Approximate values from a learned model for materials that may not exist (not simulated directly):

crystal; theory; remark; Ec − EF at the interface [eV]
CuS on top of 4H-SiC(0001); ML-r²SCAN with HSE06 band edges; this method failed a lab check; 0.98
ScB12 on top of Si(111); ML-r²SCAN with HSE06 band edges; this method failed a lab check; 0.42
Sc5Pb3 on top of AlN(0001); ML-r²SCAN with HSE06 band edges; this method failed a lab check; 2.25
ZrTe3 on H-terminated diamond(001); ML-r²SCAN with HSE06 band edges; this method failed a lab check; 4.73
Mn3Si on top of Ga2AsP(001); ML-r²SCAN with HSE06 band edges; this method failed a lab check; 1.00
W5Si3 on top of β-Ga2O3(-201); ML-r²SCAN with HSE06 band edges; this method failed a lab check; 0.06
ZrGa2 on AlP(001); ML-r²SCAN with HSE06 band edges; this method failed a lab check; 0.47
Sc3In on top of BP(001); ML-r²SCAN with HSE06 band edges; this method failed a lab check; 0.71
HfGa2 on top of InP(100); ML-r²SCAN with HSE06 band edges; this method failed a lab check; 0.32
Mn5Si3 on 3C-SiC(001); ML-r²SCAN with HSE06 band edges; this method failed a lab check; 0.35
TaIr on α-Ga2O3(0001); ML-r²SCAN with HSE06 band edges; this method failed a lab check; 0.50
Hf2Ga on top of diamond(100); ML-r²SCAN with HSE06 band edges; this method failed a lab check; 3.93
Nb2Se3 on top of Si(100), with Ca segregation; ML-r²SCAN with HSE06 band edges; this method failed a lab check; 0.33
CaMg2 on CdS(0001); ML-r²SCAN with HSE06 band edges; this method failed a lab check; -0.47
Zr3Cu4Si2 on AlGaN2(000-1); ML-r²SCAN with HSE06 band edges; this method failed a lab check; 1.86
Pt2Si on top of 3C-SiC(100); ML-r²SCAN with HSE06 band edges; this method failed a lab check; 0.56
CoGa3 on top of InGaP2(001); ML-r²SCAN with HSE06 band edges; this method failed a lab check; 0.81
RhO2 on 6H-SiC(0001); ML-r²SCAN with HSE06 band edges; this method failed a lab check; 1.62
NbRh3 on top of AlP(001); ML-r²SCAN with HSE06 band edges; this method failed a lab check; 0.72
ScIr on top of CdS(10-10); ML-r²SCAN with HSE06 band edges; this method failed a lab check; 0.06
CuAl2 on top of 3C-SiC(100); ML-r²SCAN with HSE06 band edges; this method failed a lab check; 0.45
TaSn2 on 6H-SiC(0001); ML-r²SCAN with HSE06 band edges; this method failed a lab check; 0.68
YNi on Ge(110); ML-r²SCAN with HSE06 band edges; this method failed a lab check; 0.55
Ti2Pd on top of Ge(111); ML-r²SCAN with HSE06 band edges; this method failed a lab check; 0.47
VB2 on top of GaSb(100); ML-r²SCAN with HSE06 band edges; this method failed a lab check; 0.35
Ni2In on top of ZnSe(110); ML-r²SCAN with HSE06 band edges; this method failed a lab check; 0.99
La2Sn5 on top of ZnS(110); ML-r²SCAN with HSE06 band edges; this method failed a lab check; 1.22
VPd2 on top of H-terminated diamond(111); ML-r²SCAN with HSE06 band edges; this method failed a lab check; 4.61
Mg2La on top of CdZnTe2(110); ML-r²SCAN with HSE06 band edges; this method failed a lab check; 0.22
PdGe on α-Ga2O3(0001); ML-r²SCAN with HSE06 band edges; this method failed a lab check; 1.47
TiC on top of O-terminated diamond(100); ML-r²SCAN with HSE06 band edges; this method failed a lab check; 3.50
CoSi on SiGe(110); ML-r²SCAN with HSE06 band edges; this method failed a lab check; 0.72